Q: What does ML-DFT-r2SCAN give for a dilute Ni solute in Mg (space group P63/mmc, no. 194)?
A: The solution enthalpy referenced to the pure solute element is 0.39 eV.

Q: What does ML-DFT-r2SCAN give for a dilute Ti solute in W (space group Im-3m)?
A: The solution enthalpy referenced to the pure solute element is -0.75 eV.

Q: What does ML-DFT-r2SCAN give for a dilute Au solute in Nb?
A: The solution enthalpy referenced to the pure solute element is -0.66 eV.

Task: estimate the ML-DFT-r2SCAN result for a dilute Pt solute in Ir (space group Fm-3m, no. 225).
Answer: solution enthalpy referenced to the pure solute element 0.26 eV